Sr2AgAu4In3 (space group #115) was studied in ML-r²SCAN, where its volume-normalized absorption cross section of a small nanosphere in water (700–1350 nm) equals 4.26 μm²/μm³.